compound  space group  theory  minimum reflectance of the dip [%]
tetragonal CaGeZnSi2  I-4m2, No. 119  ML-DFT-r2SCAN  50.3
tetragonal Nb3Cr2In  P42/mmc, No. 131  ML-DFT-r2SCAN  54.4
tetragonal YPt2ZnGa  I-4m2, No. 119  ML-DFT-r2SCAN  38.6
rhombohedral Ca4Ag2Ga  R-3m, No. 166  ML-DFT-r2SCAN  43.6